README: all listed values are machine-learned estimates of what the stated method would give and should not be cited as calculations or measurements. Some random noise has been added.

Q: What is the ML-estimated r2SCAN impurity-modified work of separation for the Al3Sc(111)/WSi2(001) (molybdenum disilicide structure) boundary decorated with 9.7e14 Zr atoms per square centimetre (remark: not checked against measurements)? A: 2.85 J/m².
With exchange and correlation described by ML-estimated HSE06, the binding energy for the S vacancy directly beside Se on the S sublattice in bulk 2H-MoS2 (remark: all defects neutral) is 0.2 eV.
The entry for germanium with the Al-on-Ge substitution sitting right next to substitutional Co on the Ge site (remark: all defects neutral) records the ML-estimated HSE06 binding energy as about 0.4 eV.
Our ML-estimated HSE06 estimate of the pair dissociation energy (energy needed to split the neutral pair into isolated neutral defects) for the nearest-neighbour configuration of one Zr atom in an interstitial position and one F atom in an interstitial position in Ge is 1.69 eV.
Within the ML-estimated r2SCAN approximation, the interface segregation energy for a single N interstitial at the junction of PtGe and Si(111) (remark: an idealized interface) takes the value -0.5 eV.
Result for a complex of H at an interstitial site and the La-on-Sn substitution at nearest-neighbour separation in litharge-type SnO, ML-estimated HSE06 level, neutral complex binding energy: about 0.8 eV.
The ML-estimated r2SCAN data give the separation energy per unit area (after relaxation, impurity kept on the side that minimizes the energy) for the Ni(001)/BiOCl(001) (matlockite structure) interface with S at an areal density of 9.3 nm^-2 (remark: not checked against measurements) as 0.2 J/m².
The ML-estimated r2SCAN prediction for the best-site segregation energy of a single Ti interstitial at the W (bcc)/Ge(001) interface (remark: an idealized interface) is about -2.37 eV.
